Estimates, from a fitted model

ML-estimated band gap E_g [Sm₃AlCdS₇] = 1.7 electronvolts
ML-estimated band gap E_g [Cu₁.₉Tl₀.₁PSe₄] = 0.9 electronvolts
ML-estimated band gap E_g [ZrTlSbSeS₃] = 1.9 electronvolts
ML-estimated band gap E_g [Pb₄SBr₈Cl₂] = 2.3 electronvolts